# Neural-network predictions for real and hypothetical materials

Ca$_{2}$AsO$_{3}$N (P-42$_{1}$c, no. 114); ML-r2SCAN; largest longitudinal piezoelectric stress constant 0.31 C m⁻²
InGaSb$_{4}$Se$_{6}$ (P-42c, no. 112); ML-r²SCAN and PBEsol+U; largest longitudinal piezoelectric stress constant 0.52 C m⁻²